ML estimates for real and hypothetical materials (not calculations).

With ML-r²SCAN, we obtain for PdCrRh4 in P4/mmm a transverse sound speed of 3.21 km/s.
Calculations on GaIr6Ge in Pm-3 with ML-r²SCAN yield an absorption of a small sphere in water (700 to 1350 nm) of 3.17 μm²/μm³.
With ML-r²SCAN, we obtain for ScY2Se3S3 in P4/nmm a states at the Fermi level of 0.144 per eV per atom.
Calculations on P-3m1 thulium oxyselenide (01-11) covered by R-3m RbTbSe2(10-14) with ML-r²SCAN+rVV10 yield an interface dipole of -0.33 eV.